formula & space group & system & theory & remark & result \\
\hline
Ga10La2Ni & No. 139 & (1 0 1) facet & ML-r²SCAN & - & tensile surface stress averaged over directions 1.90 N/m \\
ThTcCo & Imma & - & ML-r²SCAN & - & interband ε2 (1.5 eV) 43.4 \\
Co4Fe2O9 & No. 4 & - & ML-r²SCAN shifted to the HSE06 gap & - & predicted onset above band gap 0.051 eV \\
K4O4Pb & No. 2 & - & ML-r²SCAN shifted to the HSE06 gap & - & predicted onset above band gap 0.081 eV \\
Bi4O5Br2 & P21/c & - & ML-r²SCAN shifted to the HSE06 gap & - & birefringence at 589 nm 0.084 \\
KSrAlF6 & P1 & - & ML-r²SCAN with spin–orbit coupling & - & conduction spin splitting coefficient α 0.0548 eV Å \\
Br6CsMo & No. 160 & - & ML-r²SCAN+U+rVV10 & - & distance to the next valence band of its spin 0.025 eV \\
O6OsSrW & No. 149 & - & ML-r²SCAN & - & electron density of states mass 9.2 m_e \\
CrGaO6Sb2 & No. 146 & - & ML-r²SCAN+U & - & widest phonon gap 22 cm-1 \\
TlNbO3 (thallium metaniobate) & No. 38 & - & an ML model of an independent-particle absorption spectrum (r²SCAN, shifted to HSE06's gap) & - & refractive index at 589 nm 2.48 \\
Al2CuLa3 & No. 65 & - & ML-r²SCAN & - & reflectance (650 nm) 59.4 % \\
Sr4InGa3 & Pmm2 & - & ML-r²SCAN & - & absorption of a small sphere in water (400 to 700 nm) 24.4 μm²/μm³ \\
Li5AlO4 & Pbca & N on O's site & ML-r²SCAN with HSE06 band edges & further charges may be stable & transition level below conduction band (0/-1) 3.33 eV \\
Pd4InAl5 & P4/mmm & - & ML-r²SCAN & - & longitudinal sound speed 5.05 km/s \\
Ge2O3 & Pmn21 & - & ML-r²SCAN & - & predicted least direct gap slope with log volume 1.27 eV \\
La2O4Sr & No. 62 & - & ML-r²SCAN & - & density 6.01 g/cm³ \\